Approximate values from a learned model:

the InAs/ZnTe0.8125S0.1875 heterojunction grown on GaSb(001) was studied in ML-HSE06 with spin–orbit coupling (remark: this method failed a lab check), where its electron barrier from the first layer into the second equals 1.26 eV.
Within ML-HSE06 with spin–orbit coupling, the In0.1875Ga0.8125As0.375P0.625/Al0.5625In0.4375As heterojunction grown on InP(001) (remark: this method failed a lab check) is found to have an electron barrier from the first layer into the second of 0.21 eV.
Within ML-HSE06 with spin–orbit coupling, the InP/Mg0.875Cd0.125Se heterojunction grown on GaSb(001) (remark: this method failed a lab check) is found to have an electron barrier from the first layer into the second of 0.75 eV.
Within ML-HSE06 with spin–orbit coupling, Si0.375Ge0.625/Al0.375Ga0.625P0.9375Sb0.0625 on Si0.5Ge0.5(001) (remark: this method failed a lab check) is found to have an electron barrier from the first layer into the second of -0.05 eV.
Within ML-HSE06 with spin–orbit coupling, the Ga0.1875Al0.8125As/Al0.875Ga0.125As heterojunction grown on GaAs(001) (remark: this method failed a lab check) is found to have an electron barrier from the first layer into the second of -0.04 eV.
Within ML-HSE06 with spin–orbit coupling, the GaAs/Zn0.25Cd0.75S0.8125Se0.1875 heterojunction grown on AlAs0.75P0.25(001) (remark: this method failed a lab check) is found to have an electron barrier from the first layer into the second of -0.51 eV.
the Mg0.375Cd0.125Zn0.5O/Ga0.6875In0.3125N heterojunction grown on GaN(0001) was studied in ML-HSE06 with spin–orbit coupling (remark: this method failed a lab check), where its electron barrier from the first layer into the second equals -0.64 eV.
the Ga0.4375Al0.5625Sb/AlSb0.9375As0.0625 heterojunction grown on AlSb(001) was studied in ML-HSE06 with spin–orbit coupling (remark: this method failed a lab check), where its electron barrier from the first layer into the second equals 0.06 eV.
InAs0.75P0.25/MgS on GaAs(001) was studied in ML-HSE06 with spin–orbit coupling (remark: this method failed a lab check), where its electron barrier from the first layer into the second equals 1.11 eV.
Within ML-HSE06 with spin–orbit coupling, the In0.5Ga0.5As0.5625Sb0.4375/ZnTe0.3125Se0.6875 heterojunction grown on In0.5Ga0.5Sb(001) (remark: this method failed a lab check) is found to have an electron barrier from the first layer into the second of 0.51 eV.
Within ML-HSE06 with spin–orbit coupling, Al0.375Ga0.625N/In0.3125Al0.4375Ga0.25N on GaN(10−10) (remark: this method failed a lab check) is found to have an electron barrier from the first layer into the second of -0.74 eV.
the Ga0.9375Al0.0625As/Ge heterojunction grown on Zn0.5Mg0.5S(110) was studied in ML-HSE06 with spin–orbit coupling (remark: this method failed a lab check), where its electron barrier from the first layer into the second equals -0.22 eV.